Estimates, from a fitted model

For each compound: ML-estimated direct gap [eV]; ML-estimated ε_0; ML-estimated dielectric constant ε_∞; ML-estimated atomic volume [Å^3]; ML-estimated formation enthalpy [eV/atom]
CeErTlS4: 1.70 18.1 6.1 25.8 -1.88
Ca3GdAl2N5: 3.47 18.9 5.3 14.07 -1.42
ZnTe0.95Se0.05: 2.15 10.1 7.2 27.9 -0.62
Cs6Sn5As6Se2S18: 2.43 11.9 5.2 29.8 -0.71
Ga1.97Co0.03O3: 4.64 11.4 3.56 10.43 -2.24
P4/nmm Pt0.97K0.03O: 0.76 13.8 10.4 12.47 -0.45
TlCdAs3S6: 2.22 22.5 7.4 24.2 -0.32
BaTiN2: 1.85 25.4 7.0 16.19 -1.48
Cs3SiPSe7: 2.41 8.1 4.42 33.5 -0.92
BaK4I6: 5.25 6.0 3.00 43.8 -1.79
Pnma SnS0.67Se0.33: 1.15 29.6 14.4 25.2 -0.51
Cr0.39Mn0.61S: 1.37 15.5 8.6 17.69 -0.94
O2H11C5SI2N: 4.21 4.32 3.01 12.80 -0.26
KPd0.2Pb1.8Br5: 2.75 19.9 4.52 31.6 -1.17
SiGeSe4: 2.45 9.0 6.3 26.6 -0.46
ZnS0.15Te0.85: 2.19 10.2 7.0 26.7 -0.66